Properties predicted by machine learning for possibly hypothetical materials.

| Crystal | Space group | Theory | Remark | Predicted band-gap energy [eV] |
|---|---|---|---|---|
| BaNa2SiTe4 | I-42m | ML-HSE | - | 1.49 |
| β-HgI2O6 | - | ML-HSE | - | 4.16 |
| C10H4Br4N2 | Cc | ML-HSE | - | 3.93 |
| TlMnSbF6 | P312 | ML-HSE | - | 4.41 |
| Cu2P2S7 | P4/n | ML-GW (G0W0 from r²SCAN) | - | 1.80 |
| La16Sr7LiGe8O48 | P-1 | ML-HSE | - | 0.47 |
| LaBrI2 | C2/m | ML-HSE | - | 3.82 |
| FeOCl-type ZrNBr | - | ML-HSE | - | 2.78 |
| C5H9ErN2O8 | C222_1 | ML-HSE | 4f levels left out | 6.49 |
| In2AlAs3 | P3m1 | ML-HSE | - | 0.97 |
| FeAlRbKO4 | P2_1 | ML-G0W0 with spin-orbit coupling | - | 5.21 |
| Ba4Ag4Ge2Pt9 | Pbam | ML-HSE | - | 0.00 |
| TiSO4 | Fmm2 | ML-HSE06+D3 | - | 2.70 |
| SeI2O6 | C2/c | ML-GW (G0W0 from r²SCAN) | - | 3.52 |
| CaCdAsO5H | C2/c | ML-HSE | - | 4.40 |
| ScPdTeO6 | P4_2nm | ML-HSE | - | 1.27 |